Estimates, from a fitted model

Columns: ML-estimated bulk modulus [GPa]; ML-estimated Debye temperature [K]; ML-estimated formation enthalpy [eV per atom]
ZrAsS = 114 387 -1.38
ZrV5Mo7 = 219 367 -0.07
YbRu4Si12 = 171 517 -0.48
Li0.98K0.02Cl (Fm-3m) = 33.5 403 -2.13
BaReF9 = 24.7 212 -2.72
Sn2OBr6 = 11.9 121 -0.93
Eu2FeH6 = 50.1 358 -0.59
MnNb2Pb3O9 = 108 326 -2.16
K2Mg(SiO3)2 = 72 533 -2.96
CaEuTiAlO6 = 180 589 -3.50
Zr5Ge4 = 131 379 -0.95
PrAgGe = 82 286 -0.68
Ba0.92Ni4Sb9.54Sn2.46 = 77 252 -0.31
Cd3Zn2In2Se8 = 41.4 195 -0.71
Mo3Sb3.35Te3.65 = 84 264 -0.23
Ti3N = 165 497 -1.05
Cr2SnO8 (P-3m1) = 31.2 317 -1.61
SiCO3 = 17.3 352 -2.08
Eu7In4As9 = 49.1 215 -1.05
LiTl0.5In0.5 = 37.0 188 -0.28
Ru0.95Os0.05O2 = 280 566 -1.07
As12Se = 32.1 234 -0.01
Ti3Si0.56Ge0.44C2 = 172 736 -0.90
EuIr0.95Rh0.05Ge3 = 96 258 -0.66
Fe0.16Ni1.84B = 236 511 -0.28
SrCoSi = 34.1 273 -0.47
Nb0.885GeB = 203 558 -0.56
NbAl1.15Cu0.85 = 160 441 -0.40
CaTb2WO7 = 145 418 -3.30
Nd2CaBi2O7 = 85 310 -2.61
Si(MoO4)2 = 39.5 407 -2.20
Tb3TaPd5 = 119 211 -0.79